Estimates for ideal, clean interfaces

compound & functional & remark & work of separation W$_{sep}$ [J/m²] \\
\hline
α-V$_{3}$S(110)/orthorhombic PdSi(111) & ML-r2SCAN+rVV10 & - & 2.8 \\
monoclinic Nb$_{6}$C$_{5}$(11$\bar{1}$)/fluorite-type NiSi$_{2}$(110) & ML-r2SCAN+rVV10 & - & 2.8 \\
Im-3m W(110) on Pnma Ir2Si(010) & ML-r2SCAN+rVV10 & - & 6 \\
hexagonal TiB$_{2}$(10$\bar{1}$1)/trigonal Ti$_{3}$O(0001) & ML-r2SCAN+rVV10 & - & 4.7 \\
Cu(001) on Al-terminated Ta$_{2}$AlC(0001) & ML-r2SCAN+rVV10 & this method has passed no lab check, and failed one on pairs that react & 3.6 \\
orthorhombic Ti$_{9}$Se$_{2}$(010)/cubic V$_{3}$Si(100) & ML-r2SCAN+rVV10 & - & 3.2 \\
tetragonal MnIr(112)/cubic V$_{3}$Si(110) & ML-r2SCAN+rVV10 & - & 5.5 \\
hexagonal NiAs(10$\bar{1}$0)/rhombohedral BaGeF$_{6}$(11$\bar{2}$0) & ML-r2SCAN+rVV10 & this method failed a lab check: work of separation & 0.2 \\
AlB2-type YSi$_{2}$(11$\bar{2}$0)/tetragonal NbAs(001) & ML-r2SCAN+rVV10 & - & 3.4 \\
rock-salt MgO(100)/orthorhombic Sr$_{3}$As$_{4}$(010) & ML-r2SCAN+rVV10 & - & 0.4 \\
cubic Nb$_{3}$Pt(111)/rhombohedral PdCoO$_{2}$(01$\bar{1}$5) & ML-r2SCAN+rVV10 & - & 4.4 \\
antiperovskite Ti$_{3}$AlC(111)/bcc Na(110) & ML-r2SCAN+rVV10 & - & 1.6 \\